Estimated by a model fitted to DFT

LaCu2(0001) (P6/mmm) deposited on BiVO4(010) (C2/c); ML-predicted r2SCAN+rVV10 (remark: this method failed a lab check: work of separation); work per unit area to separate the interface into two free surfaces: 2.4 J/m^2
Nd(0001) (P63/mmc) deposited on W(111) (Pm-3n); ML-predicted r2SCAN+rVV10; work per unit area to separate the interface into two free surfaces: 3.69 J/m^2
TaS2(0001) (P63/mmc) deposited on Ag2BaSnS4(001) (I222); ML-predicted r2SCAN+rVV10 (remark: this method failed a lab check: work of separation); work per unit area to separate the interface into two free surfaces: 0.3 J/m^2
CoPt(001) (P4/mmm) deposited on FeAl6(100) (Cmcm); ML-predicted r2SCAN+rVV10; work per unit area to separate the interface into two free surfaces: 4.46 J/m^2